The numbers that follow are not calculations or measurements: all are machine-learned estimates of what the specified method would give. Some random noise has been added.

As for the interface between Pb(001) and LaB6(111) (calcium hexaboride structure) containing F impurities at 1.0e15 cm⁻² (remark: not checked against measurements), the relaxed work of separation (cost per unit area of detaching the film, with the impurity on the more favourable face) with ML-r2SCAN comes out at 0.36 J/m2.
Note that the ML-r2SCAN+rVV10 relaxed interfacial work of separation for Au(111) in contact with B-ended TiB2(0001) (aluminium diboride structure) across an interface containing 5.4e14 atoms/cm² of O (remark: this method has passed no lab check, and failed one on pairs that react) is 1.3 J/m².
Within ML-HSE06, the total binding energy (energy released on assembling the neutral cluster from isolated neutral defects) for the vacancy-dopant cluster CZn2V in Si comes to about 4.00 eV.
Density functional theory with ML-HSE06 puts the pair dissociation energy (energy needed to split the neutral pair into isolated neutral defects) for Ga on the Ti sublattice adjacent to vanadium at an interstitial site in tetragonal SrTiO3 at 3.62 eV.
With exchange and correlation described by ML-HSE06, the neutral complex binding energy for interstitial Hf adjacent to a vacancy on the As sublattice in zinc-blende BAs is 4.83 eV.
Our ML-r2SCAN estimate of the segregation energy for one vanadium atom in an interstitial position sitting between the CaAl2 film and the Si(001) surface (remark: an idealized interface) is -0.8 eV.
Based on ML-r2SCAN, the interface segregation energy for the As-on-Si substitution at the Si(111) face beneath a layer of Zr5Si3 (Mn5Si3 type) (remark: an idealized interface) is estimated at about -1.3 eV.
